{"compound": "amorphous B₂O₃–TiO₂–SiO₂–ZnO (27.4 mol% B₂O₃, 34.4 mol% TiO₂, 25.5 mol% SiO₂, 12.7 mol% ZnO)", "method": "ML-r2SCAN+rVV10", "remark": "a learned potential made the glass", "formation energy per atom [eV atom⁻¹]": -2.8}
{"compound": "amorphous Nb₃₇Ge₅₉As₄ (at.%)", "method": "ML-r2SCAN+rVV10", "remark": "a learned potential made the glass", "formation energy per atom [eV atom⁻¹]": -0.1}
{"compound": "amorphous Cu₆₅Al₉H₂₆ (at.%, 2.788 g/cm3)", "method": "ML-r2SCAN+rVV10", "remark": "a learned potential made the glass", "formation energy per atom [eV atom⁻¹]": 0.2}
{"compound": "amorphous Al38Sb28Se34", "method": "ML-r2SCAN+rVV10", "remark": "a learned potential made the glass", "formation energy per atom [eV atom⁻¹]": -0.5}